| compound | space group | case | method | remark | result |
|---|---|---|---|---|---|
| Si3P4 | P-43m, no. 215 | substitutional germanium impurity at the phosphorus site | ML-r²SCAN with HSE06 band edges | further charges may be stable | transition level above valence band (+1/0) 0.40 eV |
| GdSb3O9 | C2/m, no. 12 | (010) surface, from the bulk band edges | ML-HSE06 | - | ionization energy 8.38 eV |
| tantalum iron carbide (TaFeC2) | Pmm2, no. 25 | (001) surface | ML-PBEsol | - | work function 4.57 eV |
| MgIrF6 | R-3 | - | ML-r²SCAN | - | shear modulus 28.8 GPa |
| Sc2Be6Ni10B3 | I422 | (112) surface | ML-r²SCAN | - | adsorption energy of H by r2SCAN -0.85 eV |
| Ti6Si2B | P-62m, no. 189 | - | ML-r²SCAN | - | plasma frequency 2.98 eV |
| amorphous SiO2/HfO2 with an oxide layer of 75% In and 25% Ac | - | - | ML-r²SCAN | a learned potential made the glass; this method failed a lab check; the HfO2 is largely crystalline | threshold shift -0.323 V |
| W4Co5Bi5 intermetallic | I-4, no. 82 | - | ML-r²SCAN | - | shear modulus 61 GPa |
| W(110) on LaB6(111) (calcium hexaboride structure) | - | - | ML-r²SCAN+rVV10 | this method failed a lab check | work of separation 3.27 J/m² |
| Ba4Ce3O9(O2) | P-1, no. 2 | - | ML-r²SCANh | - | formation energy -3.21 eV per atom |
| lithium zinc beryllium oxide (Li4ZnBeO4) | I-42m, no. 121 | - | ML-r²SCAN | - | predicted band gap 4.51 eV |
| Ca3CdON2 | P4/mmm, no. 123 | (113) surface, from the bulk band edges | ML-r²SCAN+U | - | ionization energy 2.95 eV |
| Mg2Pd4In3 intermetallic | P-3m1, no. 164 | - | ML-r²SCAN | - | plasma frequency 6.89 eV |
| Sc4Cr5WO24 | P1 | - | ML-r²SCAN+rVV10 | - | shear modulus 24.0 GPa |
| GaP/Zn0.9375Mg0.0625Se on GaP(001) | - | - | ML-HSE06+SOC | this method failed a lab check | electron barrier from the first layer into the second -0.12 eV |
| Ca2MnSe3 | Pnma | (100) surface, from the bulk band edges | ML-HSE06 | - | ionization energy 5.47 eV |
| ScAs3S6 | R3 | (10-14) surface | ML-r²SCAN | - | surface energy 0.20 J/m² |
| Ni3B (trinickel boride) | R-3c, no. 167 | (11-26) surface | ML-r²SCAN | - | work function 4.83 eV |
| Rh5IrPt6 intermetallic | Immm, no. 71 | - | ML-r²SCAN | - | plasma frequency 6.66 eV |
| MgTeO4 | Pbcn | O vacancy, in the growth that favours it most | ML-r²SCAN with HSE06 band edges | further charges may be stable | formation energy with Fermi level in mid gap 1.36 eV |
| Zn32O16TeSe15 | I-4, no. 82 | selenium diffusion via vacancies, ion charge: 2, path: the easiest | ML-r²SCAN on a learned potential's paths | - | migration barrier 1.56 eV |
| HfSc6NiRh8 intermetallic | I-43m, no. 217 | - | ML-r²SCAN | - | formation energy -0.96 eV per atom |
| BaIn2Se4 | Fddd | K on Ba's site | ML-r²SCAN+rVV10 with HSE06 band edges | further charges may be stable | transition level above valence band (0/-1) 0.41 eV |
| 1L-α-In2Se3 (octahedral In down)/Zn(10-10) | - | - | ML-r²SCAN+rVV10 with HSE06 band edges | this method failed a lab check | electron barrier -0.49 eV |
| barium strontium niobium oxide (Ba2SrNb5O15) | P4/mbm, no. 127 | - | ML-r²SCAN | - | shear modulus 107 GPa |
| Na4Li2PdRh2F16 | P-1, no. 2 | - | ML-r²SCAN | - | predicted band gap 0.93 eV |
| ZnCdSe (Zn fraction 0.5625)/CdS interface grown on Zn0.4375Cd0.5625Se(001) | - | - | ML-HSE06+SOC | this method failed a lab check | hole barrier from the first layer into the second 0.55 eV |
| Zn2MoO4 | C2/c | - | ML-r²SCAN+U | without LO-TO splitting | highest zone-center phonon 803 cm⁻¹ |
| Mg30Zr3Ga5Te2 | R-3 | - | ML-r²SCAN | - | formation energy -0.14 eV per atom |
| rubidium titanium selenide (RbTi5Se8) | C2/m, no. 12 | (20-1) surface | ML-r²SCAN | - | work function 3.15 eV |
| cubic PbSe(100) on cubic GaP(111)B | - | - | ML-r²SCAN+rVV10 with HSE06 band edges | - | valence offset (film less substrate) 0.15 eV |
| FrBe2Ag3SnF12 | P1 | - | ML-r²SCAN | - | bulk modulus 34.4 GPa |